According to ML-r2SCAN on a learned potential's paths, In vacancy (Vac<sub>In</sub>) diffusion in monoclinic C<sub>3</sub>In<sub>5</sub> [No. 14] (path: the easiest) has an E<sub>mig</sub> of 0.49 eV.
According to ML-HSE06 on a learned potential's paths, Si vacancy (Vac<sub>Si</sub>) diffusion in monoclinic GeSe<sub>6</sub>Si<sub>2</sub> [No. 15] (ion charge: 2, path: the easiest) has an E<sub>mig</sub> of 0.99 eV.
At the ML-r2SCAN+rVV10 on a learned potential's paths level, Ga vacancy (Vac<sub>Ga</sub>) diffusion in cubic Ga<sub>4</sub>P<sub>3</sub>Sb [No. 215] (ion charge: 3, path: the easiest) shows an E<sub>mig</sub> of 1.62 eV.
According to ML-r2SCAN+rVV10 on a learned potential's paths, Te vacancy (Vac<sub>Te</sub>) diffusion in monoclinic Pt<sub>5</sub>RhTe<sub>12</sub> [No. 12] (path: the easiest) has an E<sub>mig</sub> of 1.86 eV.
According to ML-HSE06 on a learned potential's paths, Ca interstitial migration in tetragonal calcium tungsten oxide [No. 88] (ion charge: 2, path: the easiest) has an E<sub>mig</sub> of 0.46 eV.
At the ML-r2SCAN on a learned potential's paths level, Ag interstitial migration in orthorhombic Ag<sub>2</sub>BeGeS<sub>4</sub> [No. 31] (ion charge: 1, path: the easiest) shows an E<sub>mig</sub> of 0.16 eV.
According to ML-r2SCAN on a learned potential's paths, Ni interstitial migration in tetragonal Co<sub>5</sub>Ni<sub>23</sub>Ti<sub>7</sub> [No. 129] (path: the easiest) has an E<sub>mig</sub> of 0.51 eV.
According to ML-HSE06 on a learned potential's paths, Ca interstitial migration in orthorhombic CaO<sub>5</sub>Zr<sub>2</sub> [No. 63] (ion charge: 2, path: the easiest) has an E<sub>mig</sub> of 1.12 eV.
According to ML-HSE06 on a learned potential's paths, Nb vacancy (Vac<sub>Nb</sub>) diffusion in cubic Cu<sub>3</sub>NbTe<sub>4</sub> [No. 215] (ion charge: 2, path: the easiest) has an E<sub>mig</sub> of 1.72 eV.
At the ML-HSE06 on a learned potential's paths level, N interstitial migration in orthorhombic Al<sub>2</sub>NO<sub>3</sub>Y [No. 63] (ion charge: 2, path: the easiest) shows an E<sub>mig</sub> of 1.11 eV.
At the ML-r2SCAN on a learned potential's paths level, Ir vacancy (Vac<sub>Ir</sub>) diffusion in hexagonal Ir<sub>2</sub>Sc [No. 180] (path: the easiest) shows an E<sub>mig</sub> of 1.84 eV.
According to ML-r2SCAN on a learned potential's paths, Ra migration by the interstitial mechanism in RaRu2O6 [P213] (charge: 2, path: the easiest) has an E<sub>mig</sub> of 1.06 eV.
At the ML-r2SCAN on a learned potential's paths level, Y vacancy (Vac<sub>Y</sub>) diffusion in orthorhombic GeO<sub>6</sub>Y<sub>2</sub>Zn [No. 29] (ion charge: 3, path: the easiest) shows an E<sub>mig</sub> of 2.24 eV.
At the ML-r2SCAN+rVV10 on a learned potential's paths level, Ag migration by the interstitial mechanism in AgMn2AlSe4 [I-42m] (charge: 1, path: the easiest) shows an E<sub>mig</sub> of 0.12 eV.
According to ML-r2SCAN on a learned potential's paths, Sn migration by the vacancy mechanism in LaFeSn2 [Cmcm] (path: the easiest) has an E<sub>mig</sub> of 0.72 eV.
At the ML-r2SCAN+rVV10 on a learned potential's paths level, S interstitial migration in trigonal gallium sesquisulfide [No. 159] (path: the easiest) shows an E<sub>mig</sub> of 0.53 eV.